Surrogate-model predictions for known or invented materials (not simulated directly):

I41/amd TiO2(101) on P4/nmm SrTiN2(001), fit 2 by ML-r2SCAN+rVV10 with HSE06 band edges -> VBO (TiO2 − SrTiN2) -3.09 eV
Fd-3m Ge(110) on Pm-3m Ba3SnO(110) by ML-r2SCAN+rVV10 with HSE06 band edges -> VBO (Ge − Ba3SnO) -0.02 eV
MgF2(101) (P42/mnm) on InSb(111)A (F-43m) by ML-r2SCAN+rVV10 with HSE06 band edges -> VBO (MgF2 − InSb) -6.51 eV
I-42m Ag2ZnSnS4(110) on Pnma Ca3AsN(110) by ML-r2SCAN+rVV10 with HSE06 band edges -> VBO (Ag2ZnSnS4 − Ca3AsN) -1.04 eV
Si2CN4(100) (Aea2) on Al2O3(0001) (R-3c) by ML-r2SCAN+rVV10 with HSE06 band edges -> VBO (Si2CN4 − Al2O3) 1.01 eV
ZnS(110) (F-43m) on SiO2(001) (P41212) by ML-r2SCAN+rVV10 with HSE06 band edges -> VBO (ZnS − SiO2) 2.27 eV
Fd-3m MgSc2S4(110) on F-43m InP(100), fit 2 by ML-r2SCAN+rVV10 with HSE06 band edges -> VBO (MgSc2S4 − InP) -1.44 eV
HfO2(110) (Pca21) on PbS(100) (Fm-3m) by ML-r2SCAN+rVV10 with HSE06 band edges -> VBO (HfO2 − PbS) -3.02 eV
MgTe(10-10) (P63mc) on HfO2(111) (Fm-3m) by ML-r2SCAN+rVV10 with HSE06 band edges -> VBO (MgTe − HfO2) 2.78 eV
R-3c Ba3W2O9(01-12) on I-42d CuAlS2(110), fit 2 by ML-r2SCAN+rVV10 with HSE06 band edges -> VBO (Ba3W2O9 − CuAlS2) -2.72 eV
InP(111)B (F-43m) on TaON(11-1) (P21/c) by ML-r2SCAN+rVV10 with HSE06 band edges -> VBO (InP − TaON) 2.01 eV
P-1 Fe3Al2Si3(001) on Fm-3m SrSe(100) by ML-r2SCAN+rVV10 with HSE06 band edges -> VBO (Fe3Al2Si3 − SrSe) 1.92 eV
RbHoO2(0001) (R-3m) on CuBS2(101) (I-42d) by ML-r2SCAN+rVV10 with HSE06 band edges (remark: 4f levels left out) -> VBO (RbHoO2 − CuBS2) 1.35 eV
Cmcm InPO4(001) on P-4m2 AlInP2(112) [zincblende (110)] by ML-r2SCAN+rVV10 with HSE06 band edges -> VBO (InPO4 − AlInP2) -1.84 eV
I41/a HfGeO4(001) on Pm-3m KMnF3(111), fit 2 by ML-r2SCAN+rVV10 with HSE06 band edges -> VBO (HfGeO4 − KMnF3) -1.88 eV
Pnma MoO3(100) on Pnma PbBr2(100) by ML-r2SCAN+rVV10 with HSE06 band edges -> VBO (MoO3 − PbBr2) -1.89 eV
K2SiF6(110) (Fm-3m) on GdScO3(100) (Pnma) by ML-r2SCAN+rVV10 with HSE06 band edges (remark: 4f levels left out) -> VBO (K2SiF6 − GdScO3) -4.19 eV
ZrO2(110) (Pca21) on Ba3P2O8(0001) (R-3m) by ML-r2SCAN+rVV10 with HSE06 band edges -> VBO (ZrO2 − Ba3P2O8) 0.65 eV
Fd-3m C(100) on Fm-3m PbS(111) by ML-r2SCAN+rVV10 with HSE06 band edges -> VBO (C − PbS) -1.47 eV
Ba2ZnSb2(110) (Ibam) on Al2O3(01-12) (R-3c) by ML-r2SCAN+rVV10 with HSE06 band edges -> VBO (Ba2ZnSb2 − Al2O3) 4.82 eV
P21/c La2Si2O7(100) on P4/nmm CaHI(001) by ML-r2SCAN+rVV10 with HSE06 band edges -> VBO (La2Si2O7 − CaHI) 0.23 eV
InGaAs2(100) (P-4m2) [zincblende (110)] on LaP(100) (Fm-3m) by ML-r2SCAN+rVV10 with HSE06 band edges -> VBO (InGaAs2 − LaP) -0.07 eV
MgCl2(0001) (P-3m1) on SrZrO3(110) (Pm-3m) by ML-r2SCAN+rVV10 with HSE06 band edges -> VBO (MgCl2 − SrZrO3) -2.21 eV
KF(100) (Fm-3m) on Sb2TeSe2(0001) (R3m) by ML-r2SCAN+rVV10 with HSE06 band edges -> VBO (KF − Sb2TeSe2) -2.97 eV